Surrogate-model predictions

| Formula | Method | Remark | Work of separation W$_{sep}$ [J/m2] |
|---|---|---|---|
| I41/amd TiO2(101) on Pm-3m Na3OCl(110) | surrogate r²SCAN+rVV10 | - | 0.97 |
| GaO$_{2}$H (100) [Pnma] with a Tm (0001) [P6$_{3}$/mmc] overlayer | surrogate r²SCAN+rVV10 | this method failed a lab check: work of separation | 2.73 |